Rough figures, taken from calculations and perturbed at random

corundum (Al2O3), Si_Al substitution next to substitutional Y on the Al sublattice by approximate HSE06 (remark: Si_Al–Y_Al(-3) may not be converged; some electrons of Si_Al–Y_Al(-3) may be the host's own; some electrons of Si_Al(-3) may be the host's own) → pair binding energy for a Fermi level at the conduction band's bottom 1.48 eV
α-quartz SiO2, complex of Mg occupying one Si site and P substituting for Si at nearest-neighbour separation by approximate HSE06 → binding energy for E_F pinned at mid-gap 2.68 eV
crystalline InGaZnO4, with Ga and Zn ordered in rows, 1NN complex of a single F interstitial with substitutional Mg on the Zn site by approximate HSE06 (remark: Mg_Zn–F_i can rearrange into a lower defect; F_i can rearrange into a lower defect) → fixed-charge binding energy (q = 0) 0.35 eV
c-Si, extra C atom between lattice sites in the first coordination shell of an interstitial C atom by approximate HSE06 → binding energy (positive if they attract) (C_i(0) + C_i(0) → C_i–C_i(0)) 2.94 eV
monoclinic HfO2 in P21/c, first-neighbour pair formed by Al substituting for Hf and the Sr-on-Hf substitution by approximate HSE06 → binding energy of the -3 complex -0.49 eV
A-type La2O3, Al_La-V_La pair by approximate HSE06 (remark: the host may rearrange around Al_La–v_La(-1); Al_La–v_La can rearrange into a lower defect; the host may rearrange around v_La(-1)) → complex binding energy, Al_La(0) + v_La(-1) → Al_La–v_La(-1) 0.31 eV
4H-SiC, complex of arsenic substituting for silicon and chlorine substituting for carbon by approximate HSE06 → defect-pair binding energy for As_Si(+1) + Cl_C(+1) → As_Si–Cl_C(+2) 1.1 eV
wurtzite GaN, interstitial Ga beside a Sc atom occupying a Ga site by approximate HSE06 (remark: the host may rearrange around Sc_Ga–Ga_i(0)) → binding energy, neutral complex from neutral partners 0.6 eV
β-Si3N4, Mg on Si's site next to P on Si's site by approximate HSE06 → binding energy (positive if they attract) (Mg_Si(-1) + P_Si(+1) → Mg_Si–P_Si(0)) 0.91 eV
C in Fd-3m, single H interstitial next to the H interstitial by approximate HSE06 → binding energy, neutral complex from neutral partners 2.57 eV
Hf0.5Zr0.5O2 in hafnia's polar orthorhombic form, with Hf and Zr in alternate (001) planes, nearest-neighbor pair of titanium substituting for hafnium and a nitrogen atom occupying an oxygen site by approximate HSE06 → neutral complex dissociation energy 0.61 eV
monoclinic ZrO2 in P21/c, Ga substituting for Zr paired with a La atom occupying a Zr site by approximate HSE06 (remark: the host may rearrange around Ga_Zr–La_Zr(+1); a lower state of Ga_Zr–La_Zr(+1) may be missing; the host may rearrange around Ga_Zr(+2); the host may rearrange around La_Zr(+2)) → pair binding energy for a Fermi level at the host's own trapped hole's level 1.54 eV
bixbyite In2O3, single Ti atom replacing In and Mg occupying one In site side by side by approximate HSE06 (remark: the host may rearrange around Mg_In–Ti_In(+2); the host may rearrange around Mg_In(+1)) → complex binding energy with E_F at the host's own trapped hole's level 0.17 eV
beta-Ga2O3 in C2/m, nearest-neighbor pair of the O vacancy and Mg at a Ga site by approximate HSE06 → reaction energy gain for Mg_Ga(-1) + v_O(0) → Mg_Ga–v_O(-1) 0.49 eV
B1 MgO, N on O's site next to a vacancy of Mg by approximate HSE06 (remark: N_O–v_Mg can rearrange into a lower defect) → charge-conserving binding energy for N_O(+1) + v_Mg(0) → N_O–v_Mg(+1) 4.09 eV
zinc-blende InP in F-43m, C in place of one P atom paired with S substituting for P by approximate HSE06 → neutral complex dissociation energy 2.21 eV